Q: What does ML-r²SCAN with HSE06 band edges give for ZrNi2Si2 on top of Si(100), with Sb segregated at the interface (remark: this method failed a lab check)?
A: The n-type Schottky barrier height is 0.39 eV.

Task: estimate the ML-r²SCAN with HSE06 band edges result for MoIr3 on top of CdZnTe2(110) (remark: this method failed a lab check).
Answer: n-type Schottky barrier height 0.46 eV